These calculated values have been blurred a little, so none is exact.

The CBO (In0.9375Ga0.0625P − In0.5625Ga0.4375As0.5P0.5) for In0.5625Ga0.4375As0.5P0.5/In0.9375Ga0.0625P, strained to InP (001), according to approximate HSE06+SOC, is about -0.2 eV.
Note on GaP0.0625Sb0.9375/InAs, strained to InAs (001): CBO (InAs − GaP0.0625Sb0.9375) with approximate HSE06+SOC is -0.67 eV.
Question: For SrZrO3/LaAl0.5Lu0.5O3, strained to LaAl0.5Lu0.5O3 (001) (remark: this method failed a lab check: barrier for electrons), what is the CBO (LaAl0.5Lu0.5O3 − SrZrO3) in approximate dielectric-dependent hybrid+SOC? Answer: 1.4 eV.
Modelling Zn0.1875Mg0.8125S0.5625Se0.4375/Zn0.8125Mg0.1875S0.25Se0.75 on ZnSe(001) with approximate HSE06+SOC, one finds that the CBO (Zn0.8125Mg0.1875S0.25Se0.75 − Zn0.1875Mg0.8125S0.5625Se0.4375) is about -0.29 eV.
In the case of Zn0.1875Mg0.8125Te/Hg0.375Mg0.625S0.125Te0.875, strained to Zn0.1875Mg0.8125Te (001), the CBO (Hg0.375Mg0.625S0.125Te0.875 − Zn0.1875Mg0.8125Te) from approximate HSE06+SOC is -1.12 eV.
Approximate HSE06+SOC CBO (In0.1875Ga0.8125As0.6875P0.3125 − Ge) for Ge/In0.1875Ga0.8125As0.6875P0.3125, strained to Ge (110) (remark: this method failed a lab check: barrier for electrons): -0.2 eV.
Approximate HSE06+SOC | Zn0.4375Mg0.5625Se0.3125Te0.6875/InAs0.25P0.4375Sb0.3125, strained to GaSb (110) (remark: this method failed a lab check: barrier for electrons) | CBO (InAs0.25P0.4375Sb0.3125 − Zn0.4375Mg0.5625Se0.3125Te0.6875) | about -1.3 eV
